Estimates from a network trained on simulations (not simulated directly).

With ML-PBEsol, we obtain for Ta2CrCo3 (No. 166) a shear modulus of 120 GPa.
Calculations on Y2InGe (No. 11) with ML-r2SCAN yield a shear modulus of 47.4 GPa.
Calculations on Sr2AuZn2P3 (No. 194) with ML-r2SCAN yield a shear modulus of 42.9 GPa.
With ML-r2SCAN, we obtain for Y3Co8P (No. 160) a shear modulus of 27.6 GPa.
With ML-r2SCAN+rVV10, we obtain for Sc2SbAs (No. 194) a shear modulus of 50 GPa.
Calculations on ScPdIn5 (No. 123) with ML-r2SCAN yield a shear modulus of 24.2 GPa.
With ML-r2SCAN+U, we obtain for Sr5LaMn10O20 (No. 25) a shear modulus of 72 GPa.
Calculations on Ni5Pd4Al (No. 123) with ML-r2SCAN yield a shear modulus of 71 GPa.